Al3 N2 [#62]
functional: ML-r2SCAN
formation energy: -1.06 eV per atom

Sr2ZnTe2S [R-3]
functional: ML-r2SCAN+rVV10
bulk modulus: 38.0 GPa

cubic Lu2O3(100) contacted by orthorhombic TiSi(001)
functional: ML-r2SCAN+rVV10 with HSE06 band edges
remark: this method failed a lab check
electron barrier: 1.59 eV

AlGaP (Al fraction 0.875)/Al0.3125Ga0.6875As0.1875P0.8125 interface grown on AlP(001)
functional: ML-HSE06 with spin–orbit coupling
remark: this method failed a lab check
electron barrier from the first layer into the second: 0.36 eV

Be2V2FeTcPt [Fm-3m]
functional: ML-r2SCAN
plasma frequency: 3.24 eV

Ba5 Ga3 La6 Rh16 Sn6(110) surface [#65]
functional: ML-r2SCAN
work function: 2.66 eV

stack with a mixed oxide of scandium (75%) and praseodymium (25%) between amorphous SiO2 and amorphous HfO2
functional: ML-r2SCAN
remark: a learned potential made the glass; this method failed a lab check; the HfO2 is largely crystalline
threshold shift: -0.268 V

cubic C(110)/orthorhombic Sr2Ta2O7(010) heterointerface
functional: ML-r2SCAN+rVV10 with HSE06 band edges
valence offset (film less substrate): 1.77 eV

a-Ge-Se-Te-In (28 at.% Se, 27 at.% Te and 7 at.% In, balance Ge)
functional: ML-r2SCAN+rVV10
remark: a learned potential made the glass
formation energy: -0.11 eV/atom

Al9 Ir3 Mg2 [#63]
functional: ML-r2SCAN
formation energy: -0.67 eV per atom

Ti3V2SiNi4O17 [P-421m], at 300 K
functional: ML-r2SCAN+U
isotopically pure lattice thermal conductivity: 5.4 W/(m K)

Pm-3m Ba3SnO(110) on I4/mcm Ta5Si3(101)
functional: ML-r2SCAN+rVV10
remark: this method failed a lab check
work of separation: 1.53 J/m²

Mg5 O1 S4 [#166]
functional: ML-r2SCAN+rVV10
formation energy: -1.89 eV per atom

α-Ti2Se
functional: ML-HSE06
predicted band gap: 0.00 eV

Al3 O1(111) surface [#221]
functional: an ML model of the study of adsorption in HSE06 (starting from r2SCAN's structures)
adsorption energy of OH by HSE06: -1.11 eV

Rh4 Sn1 [#87]
functional: ML-r2SCAN
plasma frequency: 3.78 eV